Machine-learning estimates, not calculations

ML-r2SCAN+rVV10 predicts that K(110) on top of rhombohedral MoB2-type MoB2(10−14) (remark: this method has passed no lab check, and failed one on pairs that react) has a work of separation W_sep of 1.3 J m-2. ML-r2SCAN+rVV10 predicts that I4/mcm Zr2Ni(211) on Fm-3m Co(110) has a work of separation W_sep of 4.27 J m-2. ML-r2SCAN+rVV10 predicts that rhombohedral SrCN2(01-12) with a tetragonal Zr5Te4(110) overlayer (remark: this method failed a lab check: work of separation) has a work of separation W_sep of 0.78 J m-2. ML-r2SCAN+rVV10 predicts that hexagonal NbAu2(10-10) with a cubic BaNbO3(100) overlayer has a work of separation W_sep of 3.26 J m-2. ML-r2SCAN+rVV10 predicts that P63/mcm Sc5Ge3(0001) on Fm-3m PrH2(111) has a work of separation W_sep of 1.57 J m-2. ML-r2SCAN+rVV10 gives rhombohedral PtTe(0001) with a cubic FeCo(110) overlayer a work of separation W_sep of 1.95 J m-2. ML-r2SCAN+rVV10 predicts that cubic C(111) with a cubic Co(110) overlayer (remark: this method failed a lab check: work of separation) has a work of separation W_sep of 4.21 J m-2. ML-r2SCAN+rVV10 predicts that Sr(111) on top of Si3N4(10−10) (α-silicon nitride type) (remark: this method failed its lab check) has a work of separation W_sep of 2.28 J m-2. ML-r2SCAN+rVV10 gives monoclinic NbSb2(001) with a tetragonal Pa(101) overlayer a work of separation W_sep of 3.31 J m-2. ML-r2SCAN+rVV10 gives cubic YNiBi(100) with a tetragonal OsAl2(001) overlayer a work of separation W_sep of 2.28 J m-2. ML-r2SCAN+rVV10 gives hexagonal Tb(10-11) with a cubic Al(111) overlayer a work of separation W_sep of 2.44 J m-2. ML-r2SCAN+rVV10 gives cubic Na(100) with a tetragonal Zr9S2(001) overlayer a work of separation W_sep of 1.18 J m-2.